Machine-learning estimates for possibly hypothetical materials:

crystal; space group; system; method; remark; result
NbSn2 on InGaP2(001); -; -; ML-r2SCAN; -; interface energy 0.7 J/m²
Sm₃AsO₇; Cmcm; -; ML-r2SCAN; -; bulk modulus 165 GPa
amorphous S18Se82; -; -; ML-r2SCAN+D3; a learned potential made the glass; estimated gap without tail states 1.7 eV
W₁₁Os₈Nb₁₂; P3̄; -; ML-r2SCAN; -; estimated band gap 0.0 eV
amorphous SiO₂–HfO₂ dielectric stack incorporating a layer of Ge–Ga–O with cation fractions of 75% Ge and 25% Ga; -; -; ML-r2SCAN; "a learned potential made the glass; this method failed a lab check; the HfO2 is largely crystalline"; threshold shift -0.01 V
MnFe4B2N; Imm2; neutral Mn vacancy, Mn-rich; ML-r2SCAN; -; formation energy 1.4 eV
(001) GaInAs₂O₈ surface; I4̄m2; from the bulk band edges; ML-HSE06; -; ionization energy 9.4 eV
Zn₀.₁₂₅Cd₀.₈₁₂₅Mg₀.₀₆₂₅Te/CdTe heterojunction on a (001) CdTe substrate; -; -; ML-HSE06 + spin-orbit coupling; this method failed a lab check; electron barrier from the first layer into the second -0.1 eV
PbMg₂GeSe₄; I4̄2m; neutral vacancy on the selenium sublattice, Se-rich; ML-r2SCAN+rVV10; -; formation energy 2.9 eV
amorphous Al63Zn29Si8 oxide; -; -; ML-r2SCAN; a learned potential made the glass; static dielectric constant 9
PbSr₅S₆; C2/m; -; ML-r2SCAN+rVV10; -; formation energy -2.2 eV/atom
Au₄Pt₄Ca; I4/mmm; neutral vacancy on the platinum sublattice, Pt-rich; ML-r2SCAN; -; formation energy 0.5 eV